1. Li4(OH)3Cl [P21/m]: ML-DFT-r2SCAN m$_{h}$* 9 m_0
2. 2L-Pt$_{2}$TlSe$_{3}$: ML-r²SCAN+rVV10 (remark: this method failed a lab check) work of separation W$_{sep}$ 0.48 J m-2
3. InTe2 [C2/m], neutral Te vacancy, Te-rich: ML-r²SCAN+rVV10 energy of formation 0.8 eV
4. AuGe$_{2}$BO$_{6}$ [P$\bar{1}$, #2]: ML-DFT-HSE06 predicted energy band gap 2.3 eV
5. amorphous Si$_{0.91}$Sc$_{0.09}$O$_{1.04}$N$_{0.61}$: ML-DFT-r2SCAN (remark: a learned potential made the glass) predicted band gap (tail states included) 3.2 eV
6. Fe$_{3}$InO$_{6}$ [R$\bar{3}$, #148]: ML-DFT-r2SCAN predicted energy band gap 1.5 eV
7. Cu (001)/SrSnO$_{3}$ (001) (orthorhombic perovskite structure): ML-r²SCAN+rVV10 with HSE06 band edges electron Schottky barrier 0.3 eV
8. P42/mnm ZnSb2O6(101) on P21 Te2O5(001): ML-r²SCAN+rVV10 with HSE06 band edges valence-band offset (film minus the substrate) -0.1 eV
9. Ca$_{3}$Si$_{8}$P$_{14}$ [P2$_{1}$/c, #14], H$_\text{i}$ center, at the chemical potential limit most favorable to the defect: ML-r²SCAN with HSE06 band edges (remark: further charges may be stable) defect formation enthalpy with the Fermi energy at midgap 1.1 eV
10. AgO (silver(I,III) oxide) [C2/m, #12], V$_\text{Ag}$ (q = 0) center, silver chemical potential at its upper limit: ML-DFT-r2SCAN energy of formation 1.1 eV
11. C$_{10}$H$_{13}$ClN$_{3}$O$_{3}$P(010) surface [P$\bar{1}$, #2], from the bulk band edges: ML-DFT-r2SCAN VBM depth below vacuum 5.8 eV
12. Sr$_{3}$Nb$_{2}$O$_{8}$(010) surface [Cmcm, #63], from the bulk band edges: ML-DFT-HSE06 VBM depth below vacuum 6.9 eV
13. Nb$_{6}$Te$_{2}$I$_{7}$F$_{7}$ [R32, #155]: ML-r²SCAN+rVV10 rigidity modulus 15 GPa
14. CaIn$_{2}$P$_{2}$ (0001) [P6$_{3}$/mmc]/Sb$_{2}$Te (0001) [P$\bar{3}$m1] interface: ML-r²SCAN+rVV10 (remark: this method failed a lab check) W$_{sep}$ 1.0 J m-2
15. Ir alloyed with N (T = 550 K): ML-DFT-r2SCAN Gibbs free energy of grain boundary segregation -1.2 eV
16. Zr$_{2}$Ni$_{7}$Ge$_{7}$Pt$_{3}$(110) surface [P$\bar{4}$3m, #215]: ML-DFT-r2SCAN work function φ 4.6 eV
17. VNiSn$_{2}$F$_{9}$ [P$\bar{1}$, #2]: ML-r²SCAN+U and HSE06 high-frequency relative permittivity 2.8
18. amorphous ZnO–CaO (82 mol% ZnO, 18 mol% CaO): ML-r²SCAN+rVV10 (remark: a learned potential made the glass) mass per unit volume 5.0 g/cc
19. Li$_{5}$Sn$_{6}$BiP$_{3}$ [P3m1, #156]: ML-DFT-r2SCAN bare plasma frequency ω$_{pl}$ 2.7 eV
20. SrFe$_{2}$O(BO$_{3}$)$_{2}$ [R32, #155]: ML-PBE0 high-frequency relative permittivity 2.7
21. Ge$_{6}$S$_{7}$ [Cmcm, #63], S$_\text{i}$ migration, ion charge: 1, path: the easiest: ML-HSE06 on a learned potential's paths E$_{mig}$ 0.6 eV
22. GaAs0.5Sb0.5/GaAs on GaAs(001): ML-HSE06 + spin-orbit coupling (remark: this method failed a lab check) valence-band offset (first layer minus the second layer) 0.7 eV
23. As (arsenic) [Fm$\bar{3}$m, #225], (111) facet: ML-RPBE adsorption energy of atomic carbon at the GGA-RPBE level 4.3 eV
24. YbRuSi$_{2}$(100) surface [P2$_{1}$/m, #11]: ML-DFT-r2SCAN surface energy γ 1.5 J m-2